Here we consider SnSc₂CaS₆ (R3̄), which has an ML-estimated index of refraction of 2.59.
CsBaF3 (Pm-3m) / ML-estimated index of refraction / 1.5
The ML-estimated refractive index of CrHS2 equals 2.80.